LiCoInF$_{6}$ (P4$_{2}$nm, tetragonal) by ML-r²SCAN+U+rVV10 shifted to the HSE06 gap => refractive index at a wavelength of 589 nm 1.52